Machine-learning estimates, not calculations

- ZnTe, N diffusing interstitially, q=+1: ML-estimated r²SCAN migration barrier 0.76 eV
- Ge, migration of the Ni(Ge)–Va(Ge) pair, q=-2: ML-estimated r²SCAN migration barrier 1.22 eV
- Y2O3 (space group Ia-3), F migration by the interstitial mechanism, bixbyite, charge +1: ML-r²SCAN migration barrier 2.17 eV
- 4H-SiC (space group P63mc), Ba on C's site next to interstitial H: surrogate HSE E_bind (n-type limit, EF = Ec, isolated defects minus complex) -0.03 eV
- alpha-quartz GeO2 (space group P3121), vacancy of Ge next to interstitial Co: estimated HSE E_bind (Va(Ge)′ + Co(i)^• ⇌ (Va(Ge)–Co(i))^×, isolated defects minus complex) 4.29 eV
- α-Al2O3 (space group R-3c, no. 167), Cu in an interstitial position paired with a Sr substitutional on Al: ML-HSE E_bind (neutral defects, isolated defects minus complex) 7.29 eV
- monoclinic InGaZnO4 (space group P2/m, no. 10), Na substitutional on In paired with a Ga antisite on the Zn site, ordered alloy phase: ML-predicted HSE (remark: shallow levels aren't counted) (0/-) thermodynamic transition level above the valence band edge 0.62 eV
- α-quartz SiO2 (space group P3221), Li on Si's site next to a vacancy of O: ML-predicted HSE (remark: shallow levels aren't counted) (+/-) thermodynamic transition level above the valence band edge 2.63 eV
- orthorhombic HfO2 (space group Pca21, no. 29), Sc substitutional on Hf paired with an As substitutional on O: ML-HSE E_bind (As(O)^••••••• + Sc(Hf)′ ⇌ (As(O)–Sc(Hf))^••••••, isolated defects minus complex) 2.08 eV
- rhombohedral perovskite LaAlO3, vacant La site paired with a Cl substitutional on O: ML-HSE E_bind (Cl(O)^• + Va(La)^•• ⇌ (Cl(O)–Va(La))^•••, isolated defects minus complex) 1.68 eV
- c-BN, vanadium in an interstitial position paired with Fe in an interstitial position: surrogate HSE E_bind (Fe(i)^• + vanadium(i)^•• ⇌ (Fe(i)–vanadium(i))^•••, isolated defects minus complex) -0.6 eV
- 2H-WSe2, N substitutional on Se paired with a K substitutional on W: estimated HSE E_bind (K(W)^× + N(Se)′ ⇌ (K(W)–N(Se))′, isolated defects minus complex) 0.93 eV